{"compound": "amorphous Ti63Ir37", "method": "ML-r2SCAN", "remark": "a learned potential made the glass", "volumetric mass density [g/cm3]": 10.61}
{"compound": "Re", "space_group": "P63/mmc", "system": "dilute Ga solute", "method": "ML-r2SCAN", "impurity solution energy relative to its pure element [eV]": 0.36}
{"compound": "ZnMoZr", "space_group": "#63", "method": "ML-r2SCAN", "plasma energy [eV]": 4.09}
{"compound": "glassy 90.7WO₃-9.3In₂O₃ (mol%)", "method": "ML-r2SCAN+rVV10", "remark": "a learned potential made the glass", "modulus of elasticity [GPa]": 40.0}
{"compound": "Sc₆Hf₂C₆NH", "space_group": "#225", "method": "ML-PBEsol", "bulk modulus K [GPa]": 180}
{"compound": "glassy B₈Sb₁₂Si₁₄Te₆₆", "method": "ML-r2SCAN+rVV10", "remark": "a learned potential made the glass", "modulus of elasticity [GPa]": 18.5}
{"compound": "CeBiCu₂Se₄", "space_group": "#82", "method": "ML-r2SCAN", "total (electronic + ionic) dielectric constant": 26.6}
{"compound": "Sn₃Au₅Sr₂", "space_group": "#72", "system": "(110) surface", "method": "ML-r2SCAN", "surface formation energy [J/m^2]": 0.66}
{"compound": "Tl (0001) deposited on BaO-terminated BaSnO₃ (001)", "method": "ML-r2SCAN+rVV10 with HSE06 band edges", "n-type Schottky barrier [eV]": -0.14}
{"compound": "Ag2GeTeS2", "space_group": "Imm2", "method": "ML-r2SCAN", "mean κ_lat at room temperature with no phonon–isotope scattering (r2SCAN phonon BTE) [W/(m K)]": 0.56}
{"compound": "Tl (0001) deposited on LaInO₃ (001)", "method": "ML-r2SCAN+rVV10", "remark": "this method failed a lab check", "work of separation W_sep [J/m^2]": 0.71}
{"compound": "CaSb₄Te₇", "space_group": "#164", "system": "oxygen substitutional on antimony", "method": "an ML model of the study of a defect (r2SCAN+rVV10, against HSE06's band edges)", "remark": "further charges may be stable", "mid-gap defect formation energy in the most favourable chemical-potential limit [eV]": 1.28}